crystal; symmetry; system; theory; result
FeYKCl6; C2; (021) face; an ML model of the study of adsorption in HSE06+D4 (starting from r2SCAN's structures); HSE06-D4 adsorption energy of CO -0.5 eV
YCa2GeN; Cmcm; (010) surface; ML-DFT (r2SCAN); r²SCAN adsorption energy of O -1.8 eV
Co3ZnN; Pm-3m; (210) surface; an ML model of the study of adsorption in HSE06 (starting from r2SCAN's structures); E_ads(H) from HSE06 -0.7 eV
Pt6CoGa; P4/mmm; (100) surface; ML-DFT (r2SCAN); r²SCAN adsorption energy of H -0.6 eV